Estimates, from a fitted model

For each compound: ML-estimated Young's modulus [gigapascals]; ML-estimated characteristic Debye temperature [K]; ML-estimated compression modulus [GPa]; ML-estimated temperature of fusion [K]; ML-estimated volume per atom [Å³]
Ni₄Fe₅Al₂Ge₃B₄ | 220, 465, 189, 1352, 10.60
Ta₀.₇₁Mn₂.₂₉ (P6₃/mmc, #194) | 240, 384, 165, 1822, 13.07
Dy₃Nb₀.₁₉Ta₀.₈₁O₇ | 210, 425, 148, 2432, 13.28
Pt₀.₉Rh₀.₁ | 180, 243, 271, 1879, 14.89
Ta₀.₀₈Al₀.₈₆₂₄In₀.₀₁₇₆P₃.₀₄ | 110, 448, 72, 1216, 17.85
V₂C₃ | 410, 903, 256, 2471, 9.01
HfSi₀.₂₉₁C₀.₆₇₉ | 320, 461, 198, 3044, 14.15
AlMo₅ (Cmmm, #65) | 270, 430, 235, 2200, 15.31